Q: What does ML-r²SCAN+rVV10 give for single-layer PtS2 in contact with VTe2?
A: The work per unit area to rigidly separate the interface is 0.29 J m-2.

Task: estimate the ML-r²SCAN+rVV10 result for monolayer GeSe on As(01-12).
Answer: work per unit area to rigidly separate the interface 0.43 J m-2

Task: estimate the ML-r²SCAN+rVV10 result for single-layer SnSe in contact with Td-WTe2.
Answer: work per unit area to rigidly separate the interface 0.35 J m-2

Task: estimate the ML-r²SCAN+rVV10 result for single-layer GaTe in contact with Sn(100).
Answer: work per unit area to rigidly separate the interface 0.32 J m-2

Task: estimate the ML-r²SCAN+rVV10 result for single-layer WS2 in contact with Ni(100).
Answer: work per unit area to rigidly separate the interface 1.52 J m-2

Q: What does ML-r²SCAN+rVV10 give for monolayer BiOCl on VTe2?
A: The work per unit area to rigidly separate the interface is 0.22 J m-2.

Q: What does ML-r²SCAN+rVV10 give for single-layer SnS2 in contact with TaSe2?
A: The work per unit area to rigidly separate the interface is 0.24 J m-2.

Task: estimate the ML-r²SCAN+rVV10 result for monolayer SnSe2 on MoSi2(110).
Answer: work per unit area to rigidly separate the interface 2.28 J m-2

Task: estimate the ML-r²SCAN+rVV10 result for single-layer GeS in contact with Ir(111).
Answer: work per unit area to rigidly separate the interface 2.16 J m-2

Task: estimate the ML-r²SCAN+rVV10 result for single-layer WSi2N4 in contact with NbC(100).
Answer: work per unit area to rigidly separate the interface 0.43 J m-2

Q: What does ML-r²SCAN+rVV10 give for monolayer WSi2N4 on Re(10-10)?
A: The work per unit area to rigidly separate the interface is 0.52 J m-2.

Task: estimate the ML-r²SCAN+rVV10 result for single-layer PtSe2 in contact with HfSiS.
Answer: work per unit area to rigidly separate the interface 0.30 J m-2

Q: What does ML-r²SCAN+rVV10 give for single-layer antimonene in contact with NiSi2(110)?
A: The work per unit area to rigidly separate the interface is 0.64 J m-2.

Task: estimate the ML-r²SCAN+rVV10 result for single-layer MoS2 in contact with Ta(111).
Answer: work per unit area to rigidly separate the interface 2.30 J m-2

Task: estimate the ML-r²SCAN+rVV10 result for single-layer ZrSe2 in contact with Re(0001).
Answer: work per unit area to rigidly separate the interface 1.47 J m-2

Task: estimate the ML-r²SCAN+rVV10 result for single-layer GaTe in contact with TaSe2.
Answer: work per unit area to rigidly separate the interface 0.26 J m-2

Task: estimate the ML-r²SCAN+rVV10 result for monolayer PtSe2 on Zn(0001).
Answer: work per unit area to rigidly separate the interface 0.57 J m-2

Task: estimate the ML-r²SCAN+rVV10 result for single-layer SnS2 in contact with Ru(0001).
Answer: work per unit area to rigidly separate the interface 6.29 J m-2

Q: What does ML-r²SCAN+rVV10 give for monolayer ZrNCl on CoSi2(111)?
A: The work per unit area to rigidly separate the interface is 0.27 J m-2.

Task: estimate the ML-r²SCAN+rVV10 result for single-layer Sb2Te3 in contact with Sn(101).
Answer: work per unit area to rigidly separate the interface 0.44 J m-2

Task: estimate the ML-r²SCAN+rVV10 result for single-layer ZrS2 in contact with Ni(100).
Answer: work per unit area to rigidly separate the interface 2.08 J m-2

Task: estimate the ML-r²SCAN+rVV10 result for monolayer GeSe on Sn(100).
Answer: work per unit area to rigidly separate the interface 0.52 J m-2

Task: estimate the ML-r²SCAN+rVV10 result for single-layer GaS in contact with Al(100).
Answer: work per unit area to rigidly separate the interface 0.27 J m-2

Q: What does ML-r²SCAN+rVV10 give for single-layer ZrSe3 in contact with Ti2CCl2?
A: The work per unit area to rigidly separate the interface is 0.29 J m-2.